Machine-learning estimates, not calculations

Au(100) deposited on CuS(0001) by ML-predicted r²SCAN+rVV10 -> work of separation 1.62 J m⁻²
Ru(0001) on TaN-ended Ta2N(−12−11) (ε-Fe2N structure) by ML-predicted r²SCAN+rVV10 (remark: this method has passed no lab check, and failed one on pairs that react) -> work of separation 5.04 J m⁻²
β-Co(111) deposited on Mo3Ge(100) by ML-predicted r²SCAN+rVV10 -> work of separation 4.12 J m⁻²
BaNbO3(100) deposited on Ba2ZrO4(001) by ML-predicted r²SCAN+rVV10 (remark: this method failed a lab check: work of separation) -> work of separation 2.99 J m⁻²
RbHoSe2(10-14) deposited on SnSe(100) [Pnma] by ML-predicted r²SCAN+rVV10 -> work of separation 0.52 J m⁻²
FeNi3(111) deposited on Mg2Sn(111) by ML-predicted r²SCAN+rVV10 (remark: this method failed a lab check: work of separation) -> work of separation 1.97 J m⁻²
YB12(100) deposited on BiGaO3(001) by ML-predicted r²SCAN+rVV10 (remark: this method failed a lab check: work of separation) -> work of separation 1.75 J m⁻²
Pm-3m LaMg(100) on Fd-3m ZnGa2O4(100) by ML-predicted r²SCAN+rVV10 (remark: this method failed a lab check: work of separation) -> work of separation 4.09 J m⁻²